Properties predicted by machine learning for materials that may not exist.

Crystal; Symmetry; Functional; r²SCAN energy gap without spin-orbit interaction [eV]
C10H6N4O4S2; P21/c; ML-r²SCAN; 1.40
Sb6As9P5Se30; P21/m; ML-r²SCAN; 1.09
KLaSe2; R-3m; ML-r²SCAN; 2.61
F2S4O2; P-1; ML-r²SCAN; 2.39
K2BaThSe4; P2/m; ML-r²SCAN; 2.24
C8H12F6N3P; P-1; ML-r²SCAN; 4.60
Ba4YScAg2Se8; P-42m; ML-r²SCAN; 1.79
Cs2RuO3; Cmcm; ML-r²SCAN; 1.31
Zr2V3Sb2P3O24; R3c; ML-r²SCAN; 2.96
Sc2O2(CO3); Cmcm; ML-r²SCAN; 4.49
ordered Cd0.25Zn0.75Se; P-43m; ML-r²SCAN; 1.60
K2CsCl3; P-1; ML-r²SCAN; 5.69
MgSn3Br8; R-3m; ML-r²SCAN; 2.51
Pt9SiP20; P21/c; ML-r²SCAN; 0.55
Pb8Zr7SnO24; P21/c; ML-r²SCAN; 3.11
Cs2HfMo2WO12; P3; ML-r²SCAN; 3.81